# Values estimated by a neural network for materials that may not exist (not first-principles results)

With ML-DD-RSH-CAM, we obtain for an arsenic-for-germanium substitution in GeS₂ (P2₁/c) (remark: further charges may be stable) a trap level E_t − E_v (1+/0) of 2.39 eV.

Calculations on a native beryllium interstitial in Be₃Se₂Te (Cc) with ML-r²SCAN+rVV10 with HSE06 band edges (remark: further charges may be stable) yield a trap level E_t − E_v (1+/0) of 2.21 eV.

With ML-DD-RSH-CAM, we obtain for P vacancy in BaSnP3 (P21/c) (remark: further charges may be stable) a trap level E_t − E_v (1+/0) of 0.76 eV.

Calculations on hydrogen in an interstitial position in MoO₁₂Y₆ (R3̄) with ML-DD-RSH-CAM (remark: further charges may be stable) yield a trap level E_t − E_v (1+/0) of 3.32 eV.